Surrogate-model predictions

crystal & space group & case & method & result \\
\hline
4H-SiC & P63mc & Sc on Si's site next to interstitial N & ML-predicted DFT-HSE06 & binding energy for ($\mathrm{Sc_{Si}}$–$\mathrm{N_{i}}$)$^{2+}$ from $\mathrm{Sc_{Si}}^{0}$ + $\mathrm{N_{i}}^{2+}$ (energy released on pairing) 1.35 eV \\
hafnon (HfSiO$_4$) & - & complex of a substitutional K impurity at the Si site and a substitutional Al impurity at the Si site & estimated DFT-HSE06 & binding energy for n-type limit, E$_F$ = E$_c$ (energy released on pairing) -0.93 eV \\
diamond cubic Si & - & complex of interstitial Cu and a substitutional Au dopant & surrogate DFT-HSE06 & binding energy for ($\mathrm{Au_{Si}}$–$\mathrm{Cu_{i}}$)$^{0}$ from $\mathrm{Au_{Si}}^{1-}$ + $\mathrm{Cu_{i}}^{1+}$ (energy released on pairing) 0.87 eV \\
baddeleyite (ZrO$_2$) & - & complex of interstitial Be and a substitutional Nb impurity at the Zr site & surrogate DFT-HSE06 & binding energy for neutral defects (energy released on pairing) 0.41 eV \\
theta-Al2O3 & C2/m & interstitial Co next to interstitial H & surrogate DFT-HSE06 & binding energy for ($\mathrm{Co_{i}}$–$\mathrm{H_{i}}$)$^{1-}$ from $\mathrm{Co_{i}}^{0}$ + $\mathrm{H_{i}}^{1-}$ (energy released on pairing) 0.42 eV \\
beta-Ga$_2$O$_3$ & C2/m & complex of a substitutional Si impurity at the Ga site and a substitutional Cd impurity at the Ga site & ML-predicted DFT-HSE06 & binding energy for ($\mathrm{Cd_{Ga}}$–$\mathrm{Si_{Ga}}$)$^{0}$ from $\mathrm{Cd_{Ga}}^{1-}$ + $\mathrm{Si_{Ga}}^{1+}$ (energy released on pairing) 0.57 eV \\
bixbyite In$_2$O$_3$ & - & complex of a substitutional Sn impurity at the In site and a substitutional B impurity at the In site & estimated DFT-HSE06 & binding energy for E$_F$ = E$_v$ + E$_g$/2 (energy released on pairing) 0.07 eV \\
ZnGaInO$_4$ & P2/m & complex of a substitutional Nb impurity at the In site and a Ga-on-Zn antisite, an ordered alloy & ML-estimated DFT-HSE06 & binding energy for ($\mathrm{Ga_{Zn}}$–$\mathrm{Nb_{In}}$)$^{3+}$ from $\mathrm{Ga_{Zn}}^{1+}$ + $\mathrm{Nb_{In}}^{2+}$ (energy released on pairing) -0.56 eV \\
α-SnO & P4/nmm & Al on Sn's site next to interstitial Be & ML-estimated DFT-HSE06 & binding energy for E$_F$ = E$_v$ + E$_g$/2 (energy released on pairing) 0.97 eV \\
BN & F-43m & C on N's site next to Ta on B's site & ML-DFT-HSE06 & binding energy for ($\mathrm{C_{N}}$–$\mathrm{Ta_{B}}$)$^{1-}$ from $\mathrm{C_{N}}^{1-}$ + $\mathrm{Ta_{B}}^{0}$ (energy released on pairing) 0.32 eV \\
monoclinic HfO2 & P21/c & Ca on Hf's site next to interstitial vanadium (V, which isn't a vacancy) & ML-estimated DFT-HSE06 & binding energy for neutral defects (energy released on pairing) 6.31 eV \\
α-GaN & - & complex of the Ga self-interstitial and interstitial Cr & surrogate DFT-HSE06 & binding energy for ($\mathrm{Cr_{i}}$–$\mathrm{Ga_{i}}$)$^{5+}$ from $\mathrm{Cr_{i}}^{2+}$ + $\mathrm{Ga_{i}}^{3+}$ (energy released on pairing) -1.76 eV \\
ZrSiO4 & I41/amd & La on Si's site next to Nb on Zr's site & ML-DFT-HSE06 & binding energy for ($\mathrm{La_{Si}}$–$\mathrm{Nb_{Zr}}$)$^{2+}$ from $\mathrm{La_{Si}}^{1+}$ + $\mathrm{Nb_{Zr}}^{1+}$ (energy released on pairing) 0.29 eV \\
cubic BAs & F-43m & complex of interstitial N and a substitutional Ag impurity at the B site & estimated DFT-HSE06 & binding energy for ($\mathrm{Ag_{B}}$–$\mathrm{N_{i}}$)$^{2-}$ from $\mathrm{Ag_{B}}^{1-}$ + $\mathrm{N_{i}}^{1-}$ (energy released on pairing) 0.09 eV \\
tungstenite (WS$_2$) & P6$_3$/mmc & complex of interstitial Fe and a substitutional Sc impurity at the W site & ML-DFT-HSE06 & binding energy for ($\mathrm{Sc_{W}}$–$\mathrm{Fe_{i}}$)$^{1-}$ from $\mathrm{Sc_{W}}^{2-}$ + $\mathrm{Fe_{i}}^{1+}$ (energy released on pairing) 1.34 eV \\
sphalerite ZnTe & - & complex of interstitial Co and a Te vacancy & surrogate DFT-HSE06 & binding energy for ($\mathrm{V_{Te}}$–$\mathrm{Co_{i}}$)$^{0}$ from $\mathrm{V_{Te}}^{0}$ + $\mathrm{Co_{i}}^{0}$ (energy released on pairing) 0.8 eV \\
diamond-cubic Ge & Fd-3m & B on Ge's site next to Sb on Ge's site & ML-estimated DFT-HSE06 & binding energy for neutral defects (energy released on pairing) 1.09 eV \\
cubic Sc$_2$O$_3$ & - & complex of a substitutional Ti impurity at the Sc site and a substitutional Ca impurity at the Sc site & ML-DFT-HSE06 & binding energy for neutral defects (energy released on pairing) 3.78 eV \\
fluorite CaF$_2$ & - & complex of a substitutional S impurity at the F site and a substitutional Al impurity at the Ca site & ML-DFT-HSE06 & binding energy for ($\mathrm{Al_{Ca}}$–$\mathrm{S_{F}}$)$^{2+}$ from $\mathrm{Al_{Ca}}^{1+}$ + $\mathrm{S_{F}}^{1+}$ (energy released on pairing) 0.83 eV \\
zinc-blende InP & F-43m & Cl on P's site next to Sr on In's site & surrogate DFT-HSE06 & binding energy for ($\mathrm{Cl_{P}}$–$\mathrm{Sr_{In}}$)$^{1+}$ from $\mathrm{Cl_{P}}^{2+}$ + $\mathrm{Sr_{In}}^{1-}$ (energy released on pairing) 1.17 eV \\
zinc-blende GaAs & F-43m & complex of interstitial Li and a substitutional Al impurity at the Ga site & estimated DFT-HSE06 & binding energy for neutral defects (energy released on pairing) -0.06 eV \\
cubic AlAs & - & complex of a substitutional Ga impurity at the Al site and a substitutional Ga impurity at the Al site & ML-DFT-HSE06 & binding energy for ($\mathrm{Ga_{Al}}$–$\mathrm{Ga_{Al}}$)$^{0}$ from $\mathrm{Ga_{Al}}^{0}$ + $\mathrm{Ga_{Al}}^{0}$ (energy released on pairing) 0.01 eV \\
wurtzite AlN & P63mc & Mn on Al's site next to O on N's site & ML-predicted DFT-HSE06 & binding energy for ($\mathrm{Mn_{Al}}$–$\mathrm{O_{N}}$)$^{2-}$ from $\mathrm{Mn_{Al}}^{1-}$ + $\mathrm{O_{N}}^{1-}$ (energy released on pairing) 0.43 eV \\
α-quartz GeO$_2$ & P3$_1$21 & complex of interstitial H and interstitial Fe & ML-predicted DFT-HSE06 & binding energy for Fermi level at the host's own trapped hole's level (energy released on pairing) -1.21 eV \\
HfZrO4 & Pc & Y on Hf's site next to interstitial O, an ordered alloy & ML-estimated DFT-HSE06 & binding energy for ($\mathrm{Y_{Hf}}$–$\mathrm{O_{i}}$)$^{2+}$ from $\mathrm{Y_{Hf}}^{0}$ + $\mathrm{O_{i}}^{2+}$ (energy released on pairing) 0.67 eV \\
C & Fd-3m & complex of interstitial Co and a substitutional Pd dopant & ML-predicted DFT-HSE06 & binding energy for E$_F$ = E$_v$ + E$_g$/2 (energy released on pairing) 2.41 eV \\
zinc-blende GaSb & F-43m & complex of interstitial N and a substitutional Li impurity at the Ga site & ML-DFT-HSE06 & binding energy for E$_F$ = E$_v$ + E$_g$/2 (energy released on pairing) 0.52 eV \\
alpha-quartz SiO2 & P3221 & Na on Si's site next to interstitial Li & ML-predicted DFT-HSE06 & binding energy for ($\mathrm{Na_{Si}}$–$\mathrm{Li_{i}}$)$^{1+}$ from $\mathrm{Na_{Si}}^{0}$ + $\mathrm{Li_{i}}^{1+}$ (energy released on pairing) 1.31 eV \\
MgO & Fm-3m & complex of a substitutional Sn impurity at the Mg site and a substitutional F impurity at the O site & surrogate DFT-HSE06 & binding energy for neutral defects (energy released on pairing) 1.25 eV \\
CuAu-I ordered InGaAs2 & P-4m2 & F on As's site next to La on In's site, an ordered alloy & ML-predicted DFT-HSE06 & binding energy for ($\mathrm{F_{As}}$–$\mathrm{La_{In}}$)$^{1+}$ from $\mathrm{F_{As}}^{1+}$ + $\mathrm{La_{In}}^{0}$ (energy released on pairing) 0.89 eV \\
rhombohedral AlLaO$_3$ & R-3c & complex of an O vacancy and a substitutional Ba impurity at the Al site & ML-estimated DFT-HSE06 & binding energy for E$_F$ = E$_v$ + E$_g$/2 (energy released on pairing) 1.94 eV \\